formula & space group & functional & result \\
\hline
CsSrAsO4 & P21/m, monoclinic & ML-r2SCAN meta-GGA & electron effective mass 0.48 mₑ \\
Hf3Ge2/Si (001) Schottky contact & - & ML-r2SCAN meta-GGA & interface energy E_int 0.72 J/m^2 \\